# ML estimates for possibly hypothetical materials (not first-principles results)

MnRh4Se2Ge (space group P4/mmm) by ML-DFT-r2SCAN → plasma frequency 3.24 eV
a-Se85Sb11Si4 by ML-DFT-HSE06 (remark: a learned potential made the glass) → estimated gap without tail states 1.88 eV
Im-3m Cr(110) on Pmc21 AlInN2(100) [wurtzite (11-20)] by ML-r2SCAN+rVV10 with HSE06 band edges (remark: this method failed a lab check) → electron barrier 0.23 eV
monoclinic GaAl3N4 (space group Cm, #8), (010) slab by ML-DFT-r2SCAN → surface energy 2.34 J/m2
TaN(100) [Fm-3m] on a BaAgP(10-10) [P6_3/mmc] substrate by ML-r2SCAN+rVV10 with HSE06 band edges (remark: this method failed a lab check) → electron barrier 0.38 eV
NH4MnPO4·H2O (space group Pnma) by ML-r2SCAN+U and HSE06 → electronic permittivity 2.49
rhombohedral MnAu2S2 (space group R-3m, #166), (11-20) slab by ML-RPBE → adsorption energy of O by RPBE 1.64 eV
rhombohedral Ge5S6 (space group R-3m, #166), neutral germanium-site vacancy, Ge-rich by ML-DFT-r2SCAN → defect formation energy 0.38 eV
a-SiO2/a-HfO2 interface with Tb–Sr oxide interlayer (cation ratio 50:50) by ML-DFT-r2SCAN (remark: a learned potential made the glass; this method failed a lab check; the HfO2 is largely crystalline) → threshold shift -0.844 V
amorphous Hf76Zr16La8 oxide by ML-r2SCAN with HSE06's shift (remark: a learned potential made the glass; this method failed a lab check) → estimated Tauc gap 5.38 eV
La2Hf3N6 (space group C2/m), (20-1) surface, from the bulk band edges by ML-DFT-HSE06 → ionization energy 4.05 eV
hexagonal Tl2PuF6 (space group P-62m, #189) by ML-r2SCAN+rVV10 → energy of formation -3.09 eV/atom
a-ZnO-SnO2-Ga2O3-SiO2 (24.3 mol% SnO2, 5.8 mol% Ga2O3 and 3.2 mol% SiO2, balance ZnO) by ML-DFT-r2SCAN (remark: a learned potential made the glass) → static dielectric constant 13.4
hexagonal aluminum (space group P6_3/mmc, #194), Cu in dilute solid solution by ML-DFT-r2SCAN → heat of solution from its element -0.01 eV
orthorhombic CaZnMgF6 (space group Fdd2, #43) by ML-r2SCAN+U → estimated band gap 6.10 eV
orthorhombic SrCaAl (space group Cmcm, #63) by ML-DFT-HSE06 → estimated band gap 0.00 eV
cubic Zr6ZnGa (space group Pm-3, #200) by ML-DFT-r2SCAN → shear modulus 57 GPa
HfTl4PbBr9F (space group P-1) by ML-DFT-HSE06 → estimated band gap 3.72 eV
amorphous Al51S49 by ML-r2SCAN+rVV10 (remark: a learned potential made the glass) → Young's modulus 51.8 GPa
PdSc2O4 (space group Pbcn), Sr on O's site, in the growth that favours it most by ML-r2SCAN with HSE06 band edges (remark: further charges may be stable) → formation energy with Fermi level in mid gap 6.19 eV
orthorhombic MgZn3P2I2 (space group Pbca, #61), (010) slab by ML-r2SCAN+rVV10 → ionization energy 5.66 eV
monoclinic Sc3NbSe6Al2 (space group Cm, #8) by ML-DFT-PBEsol → shear modulus 46.8 GPa
BeB4C2N2 (space group Pnma) by ML-DFT-r2SCAN → energy of formation -0.64 eV/atom
Sr10Te2Se5S3 (space group I-42d) by ML-r2SCAN+rVV10, without spin-orbit coupling, over all directions → mean electron mass 0.49 m_e